Estimates for ideal, clean interfaces

ML-predicted r2SCAN+rVV10 gives discandium carbide (0001) [P3̄m1]/tungsten disilicide (001) [I4/mmm] a work of separation of 3.69 J/m².

ML-predicted r2SCAN+rVV10 predicts that Fm-3m Ni(110) on P6/mmm SrAg5(11-21) has a work of separation of 2.53 J/m².

ML-predicted r2SCAN+rVV10 gives Al3Sc(111) on B-ended MgB2(0001) (aluminium diboride structure) (remark: this method has passed no lab check, and failed one on pairs that react) a work of separation of 4.12 J/m².

ML-predicted r2SCAN+rVV10 gives V₃Sb(100) [Pm3̄n]/LuIr₂(100) [Fd3̄m] a work of separation of 4.27 J/m².